Task: estimate the ML-r2SCAN with HSE06 band edges result for a substitutional N impurity at the Sb site (N_Sb) in monoclinic MgTa2Ir3Sb3 [Cc, no. 9] (remark: further charges may be stable).
Answer: E(0/-) - E_VBM 0.6 eV

Task: estimate the ML-r2SCAN with HSE06 band edges result for a substitutional C impurity at the As site (C_As) in tetragonal Be2SnGeAs4 [I-4, no. 82] (remark: further charges may be stable).
Answer: E(0/-) - E_VBM 0.0 eV

Q: What does ML-HSE06 give for a substitutional Cl impurity at the Se site (Cl_Se) in triclinic LiSnSe2 [P-1, no. 2] (remark: further charges may be stable)?
A: The E(0/-) - E_VBM is 1.4 eV.

Task: estimate the ML-r2SCAN with HSE06 band edges result for a Zn antisite on the Cu site (Zn_Cu) in tetragonal Cu2ZnSiS4 (CZSiS) [P-421m, no. 113] (remark: further charges may be stable).
Answer: E(0/-) - E_VBM 2.4 eV

Task: estimate the ML-r2SCAN with HSE06 band edges result for a substitutional Hf impurity at the La site (Hf_La) in monoclinic La3Cu3Sb4 [Cm, no. 8] (remark: further charges may be stable).
Answer: E(0/-) - E_VBM 0.5 eV

Q: What does ML-r2SCAN with HSE06 band edges give for a substitutional S impurity at the F site (S_F) in tetragonal BaCuSeF [P4/nmm, no. 129] (remark: further charges may be stable)?
A: The E(0/-) - E_VBM is 0.0 eV.

Task: estimate the ML-DD-RSH-CAM result for Sr on S's site in Sr2Mg3S5 [C2/m] (remark: further charges may be stable).
Answer: E(0/-) - E_VBM 3.8 eV

Q: What does ML-HSE06 give for a missing Fr atom (V_Fr) in tetragonal FrAlTe2 [I-42d, no. 122] (remark: further charges may be stable)?
A: The E(0/-) - E_VBM is 0.3 eV.

Task: estimate the ML-r2SCAN with HSE06 band edges result for Al on Sn's site in Ca2SnO4 [Pbam] (remark: further charges may be stable).
Answer: E(0/-) - E_VBM 1.5 eV

Q: What does ML-r2SCAN with HSE06 band edges give for Cl on O's site in YNbO4 [I41/a] (remark: further charges may be stable)?
A: The E(0/-) - E_VBM is 4.6 eV.

Q: What does ML-r2SCAN with HSE06 band edges give for C on Se's site in Ag2Ga2SeS3 [C2] (remark: further charges may be stable)?
A: The E(0/-) - E_VBM is 0.8 eV.

Q: What does ML-HSE06 give for a missing P atom (V_P) in orthorhombic KSi3P3 [Pbam, no. 55] (remark: further charges may be stable)?
A: The E(0/-) - E_VBM is 1.3 eV.

Q: What does ML-r2SCAN with HSE06 band edges give for a substitutional Si impurity at the B site (Si_B) in hexagonal Mg3BN3 (magnesium boronitride) [P63/mmc, no. 194] (remark: further charges may be stable)?
A: The E(0/-) - E_VBM is 1.4 eV.

Task: estimate the ML-r2SCAN with HSE06 band edges result for a missing N atom (V_N) in monoclinic Ca2TaN3 [C2/c, no. 15] (remark: further charges may be stable).
Answer: E(0/-) - E_VBM 3.0 eV

Q: What does ML-HSE06 give for Li on Cd's site in CdBeSe2 [Pna21] (remark: further charges may be stable)?
A: The E(0/-) - E_VBM is 0.2 eV.

Task: estimate the ML-HSE06 result for a substitutional Al impurity at the Si site (Al_Si) in orthorhombic Ni2SiO4 (dinickel orthosilicate) [Cmc21, no. 36] (remark: further charges may be stable).
Answer: E(0/-) - E_VBM 0.5 eV